Estimates, from a fitted model

For each compound: ML-estimated linear thermal expansion coefficient [×10⁻⁶ K⁻¹]; ML-estimated Young's modulus [gigapascals]
CaCu3Ti3.49Fe0.51O12: 9, 254
Na9O3N: 30, 58
Pt0.96Ir0.04: 9, 168
Ta2AlSi: 8.0, 265
La3Ga5O12 (lanthanum gallium garnet): 8, 156
GdGa13: 18, 89
Ca10Ge16(Al2O17)3: 7.4, 141
NbTl3O4: 23, 28.2